Estimates, from a fitted model

Table. ML-estimated electronic dielectric constant.
Mg0.43Cu0.57O: 5.6
ZnBi2S4: 10.0
Dy2Se3 [Fddd]: 6.7
Mg4Cd2In2Se9: 5.3
CaHg3Ti4O12: 5.9
Li7Zn2Br11: 3.07
Al0.78In0.22N: 4.55
Na3Ge2Br11: 3.31